A fitted model's guesses for possibly hypothetical materials

ML-r²SCAN+rVV10 with HSE06 band edges run on Gd2Ti2O7(110) (Fd-3m)/ZnP2(001) (P43212) (remark: 4f levels left out) finished: VBM of Gd2Ti2O7 relative to ZnP2 = -2.76 eV
ML-r²SCAN run on a-SiO2/a-HfO2 interface with Be–Y oxide interlayer (cation ratio 75:25) (remark: a learned potential made the glass; this method failed a lab check; the HfO2 is largely crystalline) finished: change in threshold voltage = -0.070 V
ML-GW (G0W0 from r²SCAN) run on Na2MgGe3O8 (P21) finished: predicted electronic band gap = 6.51 eV
ML-r²SCAN run on Rb2Mg2HF5 (P4/mmm) finished: electronic part of the relative permittivity (ε_el) = 2.20
ML-r²SCAN run on MnFe2Ga4 (P4/mmm) finished: K_0 = 109 GPa
ML-r²SCAN run on Sc2O3-doped SiO2 glass (1.5 mol% Sc2O3) (remark: a learned potential made the glass) finished: energy of formation per atom = -2.93 eV per atom
ML-r²SCAN+rVV10 run on S84As9Ag7 glass (remark: a learned potential made the glass) finished: ΔE_form = 0.10 eV per atom
ML-HSE06 run on AgPtRhS4 (Imma) finished: predicted electronic band gap = 1.43 eV
ML-r²SCAN run on Yb3Zn3Bi4 (I-43d) finished: K_0 = 48.8 GPa
ML-r²SCAN+rVV10 with HSE06 band edges run on TaS2(0001) (P63/mmc)/BaZrO3(110) (Pm-3m) Schottky contact (remark: this method failed a lab check) finished: n-type Schottky barrier height = 3.19 eV
ML-r²SCAN run on Ni4Ag4Sn2Sb3 (P4/nmm) finished: modulus of elasticity in shear = 31.7 GPa
ML-r²SCAN run on ScHf2Sb (I-4) finished: plasma energy = 1.69 eV